Q: What does ML-r²SCAN+U and HSE06 give for monoclinic BeNiGe₂O₆ (#15)?
A: The vibrational frequency with the highest IR intensity is 768 cm-1.